Machine-learning estimates, not calculations

When P63/mmc Pr(0001) on R-3m RbPrSe2(0001) is calculated with estimated r2SCAN+rVV10 (remark: this method failed a lab check: work of separation), the work of separation is 0.32 J/m². When V$_{2}$AlC (0001) covered by Pb (111) is calculated with estimated r2SCAN+rVV10, the work of separation is 2.78 J/m². When Ta(110) on ZnF2(100) (rutile structure) is calculated with estimated r2SCAN+rVV10 (remark: this method has passed no lab check, and failed one on pairs that react), the work of separation is 2.32 J/m². When LaCuOSe (100) covered by LiAlSi (110) is calculated with estimated r2SCAN+rVV10, the work of separation is 1.13 J/m². We ran estimated r2SCAN+rVV10 on NbGe$_{2}$ (10$\bar{1}$0) covered by LiZn (110) and found that its work of separation is 2.09 J/m². When AgGaS$_{2}$ (101) covered by Zr$_{2}$Si (101) is calculated with estimated r2SCAN+rVV10 (remark: this method failed a lab check: work of separation), the work of separation is 2.4 J/m². We ran estimated r2SCAN+rVV10 on ZnRh$_{2}$O$_{4}$ (110) covered by Ge$_{3}$N$_{4}$ (10$\bar{1}$0) and found that its work of separation is 2.35 J/m². When PbSb$_{2}$O$_{6}$ (10$\bar{1}$1) covered by Al (111) is calculated with estimated r2SCAN+rVV10 (remark: this method failed a lab check: work of separation), the work of separation is 2.24 J/m². We ran estimated r2SCAN+rVV10 on BaSe (100) covered by PrHg (111) (remark: this method failed a lab check: work of separation) and found that its work of separation is 0.84 J/m². We ran estimated r2SCAN+rVV10 on rhombohedral RbLaS₂(10-11) covered by cubic Co₂MnSi(110) (remark: this method failed a lab check: work of separation) and found that its work of separation is 0.85 J/m². We ran estimated r2SCAN+rVV10 on SrMg (100) covered by YPt$_{3}$ (111) and found that its work of separation is 2.75 J/m². We ran estimated r2SCAN+rVV10 on TiAl (101) on an IrSi (011) (MnP structure) substrate (remark: this method has passed no lab check, and failed one on pairs that react) and found that its work of separation is 3.44 J/m². When P63mc CuI(0001)B on F-43m InP(111)A is calculated with estimated r2SCAN+rVV10, the work of separation is 1.16 J/m². We ran estimated r2SCAN+rVV10 on LaCuO$_{2}$ (11$\bar{2}$0) covered by Ni$_{2}$Ge (001) (remark: this method failed a lab check: work of separation) and found that its work of separation is 1.27 J/m². When CdZnTe$_{2}$ (100) [zincblende (110)] covered by AlAs (110) is calculated with estimated r2SCAN+rVV10, the work of separation is 0.41 J/m². When LaRh$_{2}$ (100) covered by NbAs (001) is calculated with estimated r2SCAN+rVV10, the work of separation is 3.83 J/m². When Cd$_{2}$GeAs$_{4}$ (001) covered by triclinic HfZrO$_{4}$ (001) [baddeleyite (001)] is calculated with estimated r2SCAN+rVV10, the work of separation is 0.7 J/m². When LaPb$_{3}$ (110) covered by YPd$_{3}$ (111) is calculated with estimated r2SCAN+rVV10, the work of separation is 2.16 J/m². When CuSbS$_{2}$ (001) covered by TaN (10$\bar{1}$0) [P$\bar{6}$m2] is calculated with estimated r2SCAN+rVV10 (remark: this method failed a lab check: work of separation), the work of separation is 0.66 J/m². We ran estimated r2SCAN+rVV10 on R-3m Bi3Se4(0001) on Im-3m Fe(110) and found that its work of separation is 2.38 J/m². When Pnma MoGe2(101) on P-6m2 ZrTe(10-11) is calculated with estimated r2SCAN+rVV10, the work of separation is 2.59 J/m². We ran estimated r2SCAN+rVV10 on PtSn (10$\bar{1}$0) covered by LaSn$_{3}$ (100) and found that its work of separation is 1.55 J/m². When Fe (110) on a Ta-terminated TaN (0001) (ε-TaN structure) substrate is calculated with estimated r2SCAN+rVV10 (remark: this method has passed no lab check, and failed one on pairs that react), the work of separation is 5.6 J/m². When P4/mmm TiAl(001) on R-3 ZnSnF6(01-12) is calculated with estimated r2SCAN+rVV10 (remark: this method failed a lab check: work of separation), the work of separation is 3.46 J/m². When MnPt (110) covered by Pd (110) is calculated with estimated r2SCAN+rVV10, the work of separation is 3.98 J/m². When CaIn$_{2}$P$_{2}$ (0001) covered by BiPO$_{4}$ (0001) is calculated with estimated r2SCAN+rVV10, the work of separation is 1.36 J/m². We ran estimated r2SCAN+rVV10 on TlErS$_{2}$ (0001) covered by Nb$_{4}$AlC$_{3}$ (0001) (remark: this method failed a lab check: work of separation) and found that its work of separation is 1.13 J/m². When MgF$_{2}$ (100) covered by Ti$_{2}$N (111) is calculated with estimated r2SCAN+rVV10 (remark: this method failed a lab check: work of separation), the work of separation is 0.9 J/m². We ran estimated r2SCAN+rVV10 on CdF$_{2}$ (110) covered by Au (100) (remark: this method failed a lab check: work of separation) and found that its work of separation is 0.8 J/m². We ran estimated r2SCAN+rVV10 on As (0001) covered by In (101) and found that its work of separation is 0.49 J/m². We ran estimated r2SCAN+rVV10 on C2/m CuAl(11-2) on I-42d ZnSnSb2(110) (remark: this method failed a lab check: work of separation) and found that its work of separation is 1.55 J/m². When AgMg (110) on an Y$_{2}$Si$_{2}$O$_{7}$ (111) (thortveitite structure) substrate is calculated with estimated r2SCAN+rVV10 (remark: this method failed a lab check: a work of adhesion's change between two substrates), the work of separation is 1.02 J/m².